All results below come from a machine-learned surrogate that estimates what the named method would give; none is a calculation or measurement. Some random noise has been added.

The ML-HSE data give the binding energy (positive if they attract) (between neutral defects) for the chromium–vacancy complex (Cr<sub>i</sub>–V<sub>Ga</sub>) in CuAu-I ordered GaInAs<sub>2</sub> (P-4m2, an ordered alloy) as 3.4 eV.
Evaluating the pair binding energy (positive if bound) for neutral pair from neutral constituents for Sr on Ge's site next to interstitial W in zinc-blende SiGe (F-43m, an ordered alloy) with ML-HSE gives 2.25 eV.
Q: What is the ML-HSE complex binding energy (energy cost of separating the pair) for neutral pair from neutral constituents for La at a substitutional site next to Cd at a substitutional site (La_Ge–Cd_Ge) in diamond-cubic germanium? A: 1.3 eV.
In the case of one Sc atom in an interstitial position at the Ge(100) face beneath a layer of a-Ti0.8Zr0.2O2 (remark: an idealized interface; a learned potential made the glass), the segregation energy (dopant energy at the best interface site minus that inside the semiconductor) from ML-r²SCAN is -4.98 eV.
Using ML-HSE, we find that the binding energy (positive if they attract) (between neutral defects) for the (H_{i}–Mn_{Si}) defect complex in silicon is about 2.5 eV.
For the complex binding energy for neutral defects (positive = bound) for interstitial H next to interstitial Nb in wurtzite GaN (P63mc), the ML-HSE value is 2.0 eV.
For W on Ti's site next to interstitial Au in rutile TiO2 (P42/mnm), the pair binding energy for neutral pair from neutral constituents (positive = bound) expected from ML-HSE is -0.3 eV.
Turning to Cr at an interstitial site at the interface between Cd and SiGe(110) (remark: an idealized interface), the ML-r²SCAN solute segregation energy (energy with the dopant at its preferred interface site less that with it in the semiconductor) amounts to -0.5 eV.
The ML-r²SCAN result for the interface segregation energy (lowest-energy interface site minus semiconductor bulk site) of substitutional Bi located at the Si(100)/a-Ga2O3 boundary (remark: an idealized interface; a learned potential made the glass) is about -0.5 eV.
The entry for a substitutional vanadium atom adjacent to a substitutional Sn atom in diamond-cubic germanium records the ML-HSE Eb for neutral pair from neutral constituents (positive if bound) as -0.01 eV.
Q: What is the ML-HSE association energy for neutral defects (> 0 is attractive) for a vacancy of Hf next to Be on Zr's site in HfZrO4 (Pc, an ordered alloy)? A: 0.4 eV.
Result for Mo(110) on AlPO4(10-12) with 6.7e14 atoms/cm² of C trapped beneath the film (remark: this method failed a lab check: a work of adhesion's change between two substrates), ML-r2SCAN+rVV10 level, impurity-modified work of separation: 0.8 J/m^2.
For reference, the ML-r²SCAN solute segregation energy (energy with the dopant at its preferred interface site less that with it in the semiconductor) for a single C atom replacing Si where YTe meets Si(111) (remark: an idealized interface) is about -0.7 eV.
With exchange and correlation described by ML-HSE, the complex binding energy (> 0 is attractive) for neutral pair from neutral constituents for Br at a substitutional site neighboring Mo at a substitutional site (Br_Si–Mo_Si) in silicon (Si) is about 2.0 eV.
The value we adopt for the ML-HSE E_bind (neutral pair from neutral constituents, isolated defects minus complex) of a P dopant on a S site neighboring a Li interstitial in molybdenite (molybdenum disulphide) (P63/mmc) is about 1.45 eV.
Here the interfacial dopant segregation energy for a substitutional Ga atom located at the Si(111)/BaGe boundary (remark: an idealized interface) is given by ML-r²SCAN as about -0.9 eV.
The entry for indium on a lattice site complexed with lithium on a lattice site in diamond (C) records the ML-HSE binding energy (positive if they attract) (between neutral defects) as about 6.7 eV.
If ML-HSE is used for Au on Si's site next to interstitial B in α-quartz SiO2 (P3221), the resulting binding energy E_b (neutral defects, > 0 is attractive) is 8.94 eV.
